Within ML-HSE06, Na3AgSc4CdF18 (space group P3) is found to have an estimated band-gap energy of 5.69 eV.
Within ML-HSE06, Co8Pd (space group I4/mmm) is found to have an estimated band-gap energy of 0.00 eV.
Within ML-HSE06, Bi3PtSr3 (space group C2/m) is found to have an estimated band-gap energy of 0.00 eV.
ZnEu42SbAs14Se7N8 (space group P1) was studied in ML-HSE06, where its estimated band-gap energy equals 0.12 eV.
Within ML-HSE06, SnCd3Tl9Sb3S13 (space group R3) is found to have an estimated band-gap energy of 1.76 eV.
Within ML-HSE06, ordered Mg2Mo0.5W0.5N3 (space group P21/m) is found to have an estimated band-gap energy of 0.45 eV.
RbZnP2S7 (space group C2) was studied in ML-HSE06, where its estimated band-gap energy equals 2.76 eV.
Within ML-HSE06, SrMnTe2 (space group P-4m2) is found to have an estimated band-gap energy of 2.49 eV.
InVNb2 (space group P-6m2) was studied in ML-HSE06, where its estimated band-gap energy equals 0.00 eV.
Within ML-HSE06, Ga9Y4Nd6 (space group P4/mmm) (remark: 4f levels left out) is found to have an estimated band-gap energy of 0.00 eV.
Sr2YbB2O6 (space group Amm2) was studied in ML-HSE06, where its estimated band-gap energy equals 1.50 eV.
Within ML-HSE06, In2SbTe5 (space group P1) is found to have an estimated band-gap energy of 0.93 eV.
Zn2HgTe2Se (space group Cmc21) was studied in ML-HSE06, where its estimated band-gap energy equals 1.47 eV.
Within ML-GW (G0W0 from r2SCAN), TaGaBi2O7 (space group Imma) is found to have an estimated band-gap energy of 3.44 eV.
Within ML-HSE06, TiBiO3 (space group P1) is found to have an estimated band-gap energy of 0.66 eV.
Within ML-HSE06, AlCu3Ca4 (space group P-1) is found to have an estimated band-gap energy of 0.00 eV.
MgRb2P2O6 (space group R-3m) was studied in ML-evGW0, where its estimated band-gap energy equals 8.77 eV.
La3SmY2Sb6 (space group Immm) was studied in ML-HSE06 (remark: 4f levels left out), where its estimated band-gap energy equals 0.00 eV.
Within ML-HSE06, TaCrMn2O6 (space group R32) is found to have an estimated band-gap energy of 3.68 eV.
Eu3In2As4 (space group C2/c) was studied in ML-HSE06, where its estimated band-gap energy equals 0.53 eV.
Within ML-HSE06 with spin-orbit coupling, Pr3NbO7 (space group Cmcm) (remark: 4f levels left out) is found to have an estimated band-gap energy of 4.27 eV.
SrGdAgS3 (space group C2/m) was studied in ML-HSE06, where its estimated band-gap energy equals 1.65 eV.
Within ML-HSE06, Sn2PbTe4 (space group R-3m) is found to have an estimated band-gap energy of 0.00 eV.
Within ML-HSE06, ZrMnPdSn (space group F-43m) is found to have an estimated band-gap energy of 0.00 eV.
LaAlSeO6 (space group P312) was studied in ML-HSE06, where its estimated band-gap energy equals 4.98 eV.
Gd2Tl2O4TeF2 (space group I4/mmm) was studied in ML-HSE06, where its estimated band-gap energy equals 1.41 eV.
Sc3Y2Sb2 (space group C2/m) was studied in ML-HSE06, where its estimated band-gap energy equals 0.00 eV.
Within ML-HSE06, MgZn2Be2Te5 (space group C2) is found to have an estimated band-gap energy of 2.88 eV.
TiLiNaGe4O11 (space group Pbcm) was studied in ML-HSE06, where its estimated band-gap energy equals 4.95 eV.
Zn3Ba7O10 (space group Pmmn) was studied in ML-HSE06, where its estimated band-gap energy equals 3.40 eV.
Zn3Au2 (space group Cmcm) was studied in ML-HSE06, where its estimated band-gap energy equals 0.00 eV.
Within ML-HSE06, TlCsTe5 (space group Cmcm) is found to have an estimated band-gap energy of 0.51 eV.